Surrogate-model predictions

compound & theory & remark & result \\
\hline
hexagonal Ru(0001)/cubic Mo3Ga(111) & estimated r2SCAN+rVV10 & - & work of interfacial separation 4.81 J/m² \\
orthorhombic Pd3Te2(010)/cubic ScAs(100) & estimated r2SCAN+rVV10 & - & work of interfacial separation 1.55 J/m² \\
orthorhombic NiB(010)/hexagonal Ti(10-11) & estimated r2SCAN+rVV10 & - & work of interfacial separation 4.29 J/m² \\
cubic InTe(111)/trigonal NiTe2(0001) & estimated r2SCAN+rVV10 & - & work of interfacial separation 0.63 J/m² \\
cubic LiI(100)/tetragonal LaCuOS(102) & estimated r2SCAN+rVV10 & - & work of interfacial separation 0.45 J/m² \\
P213 RuSi(110) on Im-3 IrSb3(110) & estimated r2SCAN+rVV10 & - & work of interfacial separation 2.34 J/m² \\
cubic CaTe(100)/cubic MgTe2(100) & estimated r2SCAN+rVV10 & - & work of interfacial separation 0.31 J/m² \\
Pm-3m BaMoO3(111) on P-3m1 Ba3MgNb2O9(0001) & estimated r2SCAN+rVV10 & this method failed a lab check: work of separation & work of interfacial separation 2.5 J/m² \\
cubic LuIr2(100)/orthorhombic LaAsTe(001) & estimated r2SCAN+rVV10 & this method failed a lab check: work of separation & work of interfacial separation 1.98 J/m² \\
cubic SiC2N4(110)/cubic CeO2(110) & estimated r2SCAN+rVV10 & - & work of interfacial separation 0.58 J/m² \\
CoAl(110)/SrO(001) interface & estimated r2SCAN+rVV10 & this method failed a lab check: a work of adhesion's change between two substrates & work of separation (WoS) 0.92 J/m² \\
cubic K(110)/hexagonal Ti5Si3(0001) & estimated r2SCAN+rVV10 & - & work of interfacial separation 0.95 J/m² \\
cubic PrPt2(111)/trigonal HfTe2(0001) & estimated r2SCAN+rVV10 & - & work of interfacial separation 1.34 J/m² \\
hexagonal Nb5N6(10-12)/monoclinic Ta6S(001) & estimated r2SCAN+rVV10 & - & work of interfacial separation 4.82 J/m² \\
tetragonal Sn(101)/cubic ScPt3(111) & estimated r2SCAN+rVV10 & - & work of interfacial separation 2.58 J/m² \\
cubic KCl(100)/TiO2(100) (P42/mnm) & estimated r2SCAN+rVV10 & - & work of interfacial separation 0.36 J/m² \\